NaRbAgAs in P21/m was studied in ML-r2SCAN+rVV10, where its effective mass of a hole (m*h) equals 1.63 m0.
orthorhombic Cs2Co(HPO3)2 in P2_12_12_1, #19 was studied in ML-r2SCAN+U, where its effective mass of a hole (m*h) equals 20.8 m0.
Within ML-r²SCAN, triclinic Ba(SbF6)F in P-1, #2 is found to have an effective mass of a hole (m*h) of 9.2 m0.
Within ML-r2SCAN+rVV10, Sr21CaIn2Sb7As9 in Cmce is found to have an effective mass of a hole (m*h) of 1.16 m0.